Surrogate-model predictions

TiO2 (110) [P42/mnm] grown on tetragonal ZnF2 (110) was studied in ML-estimated r²SCAN+rVV10, where its separation work equals 0.49 J/m^2.

cubic Rh2P (111) grown on cubic YB12 (111) was studied in ML-estimated r²SCAN+rVV10, where its separation work equals 3.37 J/m^2.

cubic ZrC (100) grown on cubic LaP (100) was studied in ML-estimated r²SCAN+rVV10 (remark: this method failed a lab check: work of separation), where its separation work equals 0.97 J/m^2.

cubic PtAl (100) grown on cubic ScSe (100) was studied in ML-estimated r²SCAN+rVV10, where its separation work equals 1.64 J/m^2.

orthorhombic Ca2SiO4 (100) grown on cubic AgBr (110) was studied in ML-estimated r²SCAN+rVV10, where its separation work equals 0.74 J/m^2.

Within ML-estimated r²SCAN+rVV10, the W (110)/CaCO3 (10−14) interface (remark: this method failed a lab check: a work of adhesion's change between two substrates) is found to have an ideal work of separation (W_sep) of 0.88 J/m^2.

hexagonal YSi2 (10-11) grown on orthorhombic Ni2Ge (100) was studied in ML-estimated r²SCAN+rVV10, where its separation work equals 2.44 J/m^2.

Within ML-estimated r²SCAN+rVV10, cubic TiCoSb (110) grown on rhombohedral CuGaO2 (11-20) is found to have a separation work of 1.63 J/m^2.